an ML model of the study of adsorption in HSE06+D4 (starting from r2SCAN's structures) predicts that the (100) surface plane of cubic BiTlS2 (No. 227) has an adsorption energy of S by HSE06+D4 of 0.7 eV.